Estimates, from a fitted model

compound | ML-estimated Vickers hardness H_V [GPa]
CePt12 | 1.87
HfZrTaNbVC5 | 27.9
P2Te3 | 1.80
Hf0.92Zr0.08C | 27.7
Bi2.92Pb0.02Te1.01O0.0865Se1.6435S0.32 | 0.96
NbSe | 4.61
ScB6 (No. 221) | 25.6
Mn0.6Co0.4Ge | 6.8